Rough figures, taken from calculations and perturbed at random

Formula; System; Theory; Binding energy (positive if they attract) (between neutral defects) [eV]
tetragonal tin monoxide; interstitial H atom next to an interstitial H atom; approximate DFT-HSE06; 0.68